Surrogate-model predictions

Compound & Method & Remark & Interfacial work of separation [J m-2] \\
\hline
Ba(110) on TiO2(110) (rutile structure) & ML-predicted r2SCAN+rVV10 & this method failed a lab check: a work of adhesion's change between two substrates & 2 \\